# Predictions of a model fitted to DFT for materials that may not exist (not first-principles results)

We ran ML-HSE06 on TlCuZn2As2S6 (I-42m) and found that its electronic permittivity is 6.61.
When InxGa1−xAs (x = 0.9375)/Al0.75Ga0.25As0.0625Sb0.9375 (substrate: InAs(001)) is calculated with ML-HSE06 + SOC (remark: this method failed a lab check), the electron barrier from the first layer into the second is 1.38 eV.
When NaTaOsSi (F-43m, no. 216) is calculated with ML-r2SCAN, the mean electron mass is 0.36 electron masses.
We ran ML-r2SCAN on Os3Al2Ge3 (P-4n2, no. 118) and found that its estimated band gap is 0.81 eV.
We ran ML-r2SCAN with HSE06 band edges on a CrSi contact to Ge(100) (remark: this method failed a lab check) and found that its electron barrier is 0.58 eV.
We ran ML-r2SCAN with HSE06 band edges on a N substitutional on O (N_{O}) in Li2O2 (C2/m, no. 12) (remark: further charges may be stable) and found that its transition level above valence band (0/-1) is 3.77 eV.
We ran an ML model of a dielectric-dependent hybrid + SOC on CaSnO3/La0.5Bi0.5Sc0.5In0.5O3 on KTa0.5Sb0.5O3(001) (remark: this method failed a lab check) and found that its hole barrier from the first layer into the second is -1.58 eV.
We ran ML-HSE06 + SOC on AlAs/In0.5625Ga0.4375As0.75P0.25 on In0.125Ga0.875As(110) (remark: this method failed a lab check) and found that its electron barrier from the first layer into the second is -0.42 eV.